ML-r²SCAN+rVV10 gives Ga3AsO2Se (space group C222) an electron band mass of 0.161 mₑ.
ML-r²SCAN predicts that MgSiN2 (space group F-43m) has an electron band mass of 0.36 mₑ.